# A fitted model's guesses for possibly hypothetical materials (not simulated directly)

Crystal, Theory, Remark, Result
In0.25Al0.5Ga0.25N/Al0.375Ga0.625N heterostructure grown on GaN(10−10), ML-HSE06 + SOC, this method failed a lab check, valence band offset (In0.25Al0.5Ga0.25N relative to Al0.375Ga0.625N) 0.11 eV
CdS0.125Se0.875/CdTe heterostructure grown on GaSb(001), ML-HSE06 + SOC, this method failed a lab check, valence band offset (CdS0.125Se0.875 relative to CdTe) -1.00 eV
ZnSe0.3125Te0.6875/In0.1875Ga0.8125As0.9375Sb0.0625 on AlAs0.4375Sb0.5625(110), ML-HSE06 + SOC, this method failed a lab check, valence band offset (ZnSe0.3125Te0.6875 relative to In0.1875Ga0.8125As0.9375Sb0.0625) -0.43 eV
In0.125Al0.1875Ga0.6875N/Al0.75Ga0.25N on GaN(0001), ML-HSE06 + SOC, this method failed a lab check, valence band offset (In0.125Al0.1875Ga0.6875N relative to Al0.75Ga0.25N) 0.45 eV
ZnS0.4375Te0.5625/InAs0.375P0.625 heterostructure grown on GaSb(001), ML-HSE06 + SOC, this method failed a lab check, valence band offset (ZnS0.4375Te0.5625 relative to InAs0.375P0.625) -0.04 eV
InAs/GaAs0.75Sb0.25 heterostructure grown on Si0.78125Ge0.21875(110), ML-HSE06 + SOC, this method failed a lab check, valence band offset (InAs relative to GaAs0.75Sb0.25) 0.01 eV
AlAs0.6875P0.3125/Zn0.875Mg0.125Se heterostructure grown on In0.5Ga0.5P(001), ML-HSE06 + SOC, this method failed a lab check, valence band offset (AlAs0.6875P0.3125 relative to Zn0.875Mg0.125Se) 0.45 eV
AlSb/In0.75Al0.25As0.6875Sb0.3125 heterostructure grown on InAs(001), ML-HSE06 + SOC, this method failed a lab check, valence band offset (AlSb relative to In0.75Al0.25As0.6875Sb0.3125) 0.04 eV